Estimates, from a fitted model

# ML-estimated Young's modulus [GPa]; ML-estimated Debye temperature [K]
Zr0.74Y0.26O1.926 = 221 554
Eu2CuTe4 = 42.7 162
Ti0.69Al0.31N = 453 894
Sc3GaN = 226 542
B4V2W = 533 791
Ga0.58B0.42 = 164 443
Au0.9Ru0.1 = 87 158
Eu2CSe = 75 224
Ta0.06V0.94C = 458 900
Ti4InAg3 (P63/mmc) = 111 280
PtMg = 152 297
MnCr2Ru4 = 294 425
Ti3GaC = 248 556
Li11NbC2N8 = 82 540
Ti0.32Ta0.68C = 528 665
Hf0.12Ta0.88C0.94 = 509 585